Within ML-r2SCAN+rVV10, monolayer PdS2 on Zn(10-10) is found to have an unrelaxed interfacial cleavage energy of 0.44 J/m^2.
Within ML-r2SCAN+rVV10, PdTe2/single-layer InSe is found to have an unrelaxed interfacial cleavage energy of 0.28 J/m^2.
TiN(100)/single-layer PtSe2 was studied in ML-r2SCAN+rVV10, where its unrelaxed interfacial cleavage energy equals 1.02 J/m^2.
Within ML-r2SCAN+rVV10, Al(100)/single-layer Bi2Se3 is found to have an unrelaxed interfacial cleavage energy of 0.55 J/m^2.
Within ML-r2SCAN+rVV10, Ag(111)/single-layer PtS2 is found to have an unrelaxed interfacial cleavage energy of 0.89 J/m^2.
Nb2CS2/single-layer MoSi2N4 was studied in ML-r2SCAN+rVV10, where its unrelaxed interfacial cleavage energy equals 0.33 J/m^2.
Within ML-r2SCAN+rVV10, Mo(110)/single-layer InSe is found to have an unrelaxed interfacial cleavage energy of 4.13 J/m^2.
Ca2N/single-layer MoSe2 was studied in ML-r2SCAN+rVV10, where its unrelaxed interfacial cleavage energy equals 1.55 J/m^2.
CoSi2(111)/single-layer PtSe2 was studied in ML-r2SCAN+rVV10, where its unrelaxed interfacial cleavage energy equals 0.71 J/m^2.
Within ML-r2SCAN+rVV10, VN(100)/single-layer SnS2 is found to have an unrelaxed interfacial cleavage energy of 0.86 J/m^2.
Within ML-r2SCAN+rVV10, Ta(100)/single-layer PbI2 is found to have an unrelaxed interfacial cleavage energy of 2.47 J/m^2.
monolayer GaS on PtTe was studied in ML-r2SCAN+rVV10, where its unrelaxed interfacial cleavage energy equals 0.26 J/m^2.
Ag(100)/single-layer Sb2Te3 was studied in ML-r2SCAN+rVV10, where its unrelaxed interfacial cleavage energy equals 0.85 J/m^2.
Within ML-r2SCAN+rVV10, PdTe2/single-layer MoSi2N4 is found to have an unrelaxed interfacial cleavage energy of 0.27 J/m^2.
Co(10-10)/single-layer GeS was studied in ML-r2SCAN+rVV10, where its unrelaxed interfacial cleavage energy equals 2.93 J/m^2.
Within ML-r2SCAN+rVV10, monolayer WSi2N4 on TiN(100) is found to have an unrelaxed interfacial cleavage energy of 0.46 J/m^2.
VTe2/single-layer HfSe2 was studied in ML-r2SCAN+rVV10, where its unrelaxed interfacial cleavage energy equals 0.27 J/m^2.
Within ML-r2SCAN+rVV10, Pt(110)/single-layer arsenene is found to have an unrelaxed interfacial cleavage energy of 2.74 J/m^2.
Al(110)/single-layer ZrS3 was studied in ML-r2SCAN+rVV10, where its unrelaxed interfacial cleavage energy equals 1.38 J/m^2.
Au(110)/single-layer WSSe (Se side down) was studied in ML-r2SCAN+rVV10, where its unrelaxed interfacial cleavage energy equals 0.73 J/m^2.
Within ML-r2SCAN+rVV10, TaSe2/single-layer HfSe2 is found to have an unrelaxed interfacial cleavage energy of 0.26 J/m^2.
Within ML-r2SCAN+rVV10, monolayer BiOI on In(001) is found to have an unrelaxed interfacial cleavage energy of 0.30 J/m^2.
Pb(100)/single-layer MoSSe (Se side down) was studied in ML-r2SCAN+rVV10, where its unrelaxed interfacial cleavage energy equals 0.38 J/m^2.
Within ML-r2SCAN+rVV10, Ag(111)/single-layer ZrNCl is found to have an unrelaxed interfacial cleavage energy of 0.42 J/m^2.